Surrogate-model predictions

Formula; Symmetry; Case; Functional; Remark; Result
beta-Ga₂O₃; -; P–vacancy complex (P_O–V_O); ML-predicted HSE06; shallow levels aren't counted; (3+/+) defect level below the bottom of the conduction band 2.38 eV
monoclinic HfO2; P21/c; K on Hf's site next to interstitial Li; ML-HSE06; shallow levels aren't counted; (+/0) defect level below the bottom of the conduction band 4.84 eV
B4 ZnO; -; Ge–Hf complex (Ge_Zn–Hf_Zn); surrogate HSE06; shallow levels aren't counted; (2+/+) defect level below the bottom of the conduction band 0.18 eV
BN; F-43m; Ga on N's site next to Ni on B's site; ML-estimated HSE06; shallow levels aren't counted; (0/-) defect level below the bottom of the conduction band 2.74 eV
diamond cubic Si; -; S–Li complex (S_Si–Liᵢ); estimated HSE06; shallow levels aren't counted; (+/0) defect level below the bottom of the conduction band 0.09 eV
α-quartz SiO₂; P3₂21, no. 154; Te–vacancy complex (Te_O–V_Si); surrogate HSE06; shallow levels aren't counted; (-/2-) defect level below the bottom of the conduction band 2.12 eV
monoclinic HfZrO₄; Pc, no. 7; S–Fe complex (S_O–Feᵢ), an ordered alloy; ML-estimated HSE06; shallow levels aren't counted; (+/0) defect level below the bottom of the conduction band 2 eV
wurtzite GaN; P6₃mc, no. 186; Y–vacancy complex (Y_Ga–V_Ga); surrogate HSE06; shallow levels aren't counted; (-/2-) defect level below the bottom of the conduction band 1.4 eV
4H-SiC; -; Te–Fe complex (Te_Si–Feᵢ); ML-HSE06; shallow levels aren't counted; (3+/2+) defect level below the bottom of the conduction band 2.27 eV
ZB GaAs; -; Be–Mn complex (Be_Ga–Mnᵢ); ML-predicted HSE06; shallow levels aren't counted; (0/-) defect level below the bottom of the conduction band 0.13 eV
2H-AlN; -; Y–Fe complex (Y_Al–Feᵢ); estimated HSE06; shallow levels aren't counted; (3+/2+) defect level below the bottom of the conduction band 5.31 eV
theta-Al2O3; C2/m; Te on O's site next to interstitial vanadium (V, which isn't a vacancy); ML-estimated HSE06; shallow levels aren't counted; (3+/2+) defect level below the bottom of the conduction band 5.62 eV